Approximate values from a learned model for real and hypothetical materials:

With ML-r²SCAN, we obtain for Zn3Cd4Te8Se2 (Pnnm) (at 300 K) a k<sub>L</sub> (no isotope scattering) of 1.24 W/(m·K).

Calculations on tetragonal Be2 O4 Sn1 (No. 91) (temperature: 300) with ML-r²SCAN yield a directionally averaged lattice thermal conductivity κ<sub>l</sub> at 300 K for a monoisotopic composition (Peierls–Boltzmann equation, r2SCAN) of 14.7 W/(m·K).

Calculations on monoclinic manganese(II) chromite (No. 12) (absolute temperature 300 K) with ML-r²SCAN yield a k<sub>L</sub> (no isotope scattering) of 21.6 W/(m·K).

Calculations on Li2MnGeO4 (Pc) (at 300 K) with ML-r²SCAN yield a k<sub>L</sub> (no isotope scattering) of 11.5 W/(m·K).

Calculations on triclinic Ag1 Mg1 Nb1 O4 (No. 2) (absolute temperature 300 K) with ML-r²SCAN+U yield a k<sub>L</sub> (no isotope scattering) of 1.61 W/(m·K).

With ML-r²SCAN, we obtain for monoclinic Mg2 Mo1 O7 Se1 (No. 4) (absolute temperature 300 K) a k<sub>L</sub> (no isotope scattering) of 1.97 W/(m·K).

With ML-r²SCAN+U, we obtain for monoclinic Fe1 Mg2 Nb1 O6 (No. 14) (absolute temperature 300 K) a k<sub>L</sub> (no isotope scattering) of 4.4 W/(m·K).

Calculations on rhombohedral Ga1 O6 Sb1 Zn2 (No. 146) (temperature: 300) with ML-r²SCAN yield a directionally averaged lattice thermal conductivity κ<sub>l</sub> at 300 K for a monoisotopic composition (Peierls–Boltzmann equation, r2SCAN) of 6.3 W/(m·K).

With ML-r²SCAN, we obtain for triclinic La1 Mo4 O15 Pr1 (No. 2) (absolute temperature 300 K) a k<sub>L</sub> (no isotope scattering) of 1.10 W/(m·K).

Calculations on SrCaS2 (R-3m) (at 300 K) with ML-r²SCAN+rVV10 yield a k<sub>L</sub> (no isotope scattering) of 10.1 W/(m·K).

With ML-r²SCAN+rVV10, we obtain for NdPdI (P-3m1) a directionally averaged lattice thermal conductivity κ<sub>l</sub> at 300 K for a monoisotopic composition (Peierls–Boltzmann equation, r2SCAN) of 1.27 W/(m·K).

With ML-r²SCAN, we obtain for monoclinic K1 P1 Pb1 Se4 (No. 11) a directionally averaged lattice thermal conductivity κ<sub>l</sub> at 300 K for a monoisotopic composition (Peierls–Boltzmann equation, r2SCAN) of 0.36 W/(m·K).